Calculated results with some random noise added

Within approximate r2SCAN, Zr_i(+2) in hafnon, HfSiO4 is found to have an activation energy for migration (along [0 0 1]) of 0.23 eV.
Within approximate HSE06, migration of interstitial oxygen in CdTe [F-43m] (zinc-blende, charge -2) (remark: The lowest form's or the saddle's largest moves, in the smaller cell and then in HSE06, add up to over 0.8 Å, so HSE06's value is less sure) is found to have an energy barrier for diffusion (excluding formation) (in all three dimensions) of 1.5 eV.
Within approximate HSE06, interstitially diffusing Sb carrying total charge +5 in α-Al2O3 (remark: In r2SCAN a form with the displaced host atom further from the guest, or the host further rearranged, lies up to 0.7 eV below the lowest compact form) is found to have a migration barrier (in all three dimensions) of 4.56 eV.
Within approximate r2SCAN, Ni-site Co with an adjacent Ni vacancy in fluorite-type NiSi2 (remark: The final single points moved r2SCAN's barrier by +0.30 eV, so it depends on the k-points, or on which electronic state a run finds; In r2SCAN the search met a form with two or more host atoms on other elements' sites, 2.0 eV under the path's top; The r2SCAN search in 96 sites also met a path whose top is at only about 3.0 eV) is found to have an activation energy for migration (in all three dimensions) of 4.66 eV.
Within approximate HSE06, P migration by the interstitial mechanism in Si2N2O [Cmc21] (orthorhombic, charge +1) is found to have a diffusion barrier (along [0 0 1]) of 1.09 eV.
Interstitial Co atoms with charge +1 in SiGe [F-43m] (ordered zinc-blende, unpaired electrons: 2) was studied in approximate r2SCAN, where its migration barrier (in all three dimensions) equals 1.14 eV.
Within approximate r2SCAN, C in interstitial configuration with charge +2 in wurtzite ZnO is found to have a diffusion barrier (within the (0 0 1) plane) of 0.69 eV.
Within approximate HSE06, vacancy-assisted Mg on Zn sites (with V_Zn) [-2] in ZnS [F-43m] (zinc-blende) is found to have a migration barrier (in all three dimensions) of 1.27 eV.
Within approximate HSE06, Li on interstitial sites in the +1 charge state in SiC (3C) is found to have a kinetic barrier to long-range diffusion (in all three dimensions) of 2.06 eV.
Within approximate HSE06, Sc_La–V_La pair, q = -3 in La2O3 [P-3m1] (hexagonal) is found to have a migration barrier (within the (0 0 1) plane) of 1.96 eV.
Interstitial Ar atoms in the 0 charge state in MoS2 [P63/mmc] (bulk 2H) was studied in approximate HSE06 (remark: r2SCAN's barrier changed by -0.35 eV from the smaller supercell to the larger, so it may not be converged in the cell's size), where its kinetic barrier to long-range diffusion (within the (0 0 1) plane) equals 1.38 eV.
Pd(i) [0] in AlAs (zinc-blende) was studied in approximate HSE06 (remark: The lowest form's or the saddle's largest moves, in the smaller cell and then in HSE06, add up to over 0.8 Å, so HSE06's value is less sure), where its rate-limiting migration barrier (in all three dimensions) equals 0.19 eV.
Within approximate r2SCAN, H in interstitial configuration, q = +1 in AlN (wurtzite) is found to have a migration barrier (within the (0 0 1) plane) of 0.87 eV.
Within approximate r2SCAN, diffusing H interstitials in charge state -1 in YOF [R-3m] (rhombohedral) is found to have a migration barrier (in all three dimensions) of 0.76 eV.
The +2 state of the interstitial Sn atom in InP [F-43m] (zinc-blende) was studied in approximate r2SCAN, where its migration barrier (in all three dimensions) equals 0.59 eV.
Within approximate r2SCAN, vacancy-assisted Pt on Cu sites (with V_Cu) in Cu [Fm-3m] (fcc) is found to have an activation energy for migration (in all three dimensions) of 1.14 eV.
Substitutional Sn on the Sc sublattice diffusing with a Sc vacancy in the -2 charge state in Sc2O3 [Ia-3] (bixbyite) was studied in approximate HSE06, where its migration barrier (in all three dimensions) equals 2.72 eV.
Sb on interstitial sites in charge state +5 in GeO2 (rutile) was studied in approximate HSE06, where its diffusion barrier (along [0 1 0]) equals 2.33 eV.